| Crystal | Symmetry | Theory | Remark | Result |
|---|---|---|---|---|
| amorphous SiO2–HfO2 dielectric stack incorporating a layer of Al–Sc–O with cation fractions of 50% Al and 50% Sc | - | ML-r²SCAN | a learned potential made the glass; this method failed a lab check; the HfO2 is largely crystalline | Vth change -0.018 V |
| HfFeIrGa | F-43m | ML-r²SCAN | without LO-TO splitting | top zone-centre optical mode 221 cm^-1 |
| NdYMg2 | P4/mmm | ML-r²SCAN | - | heat of formation -0.10 eV per atom |
| ZnSiF6 | P-31c | ML-r²SCAN | - | average electron effective mass 0.57 mₑ |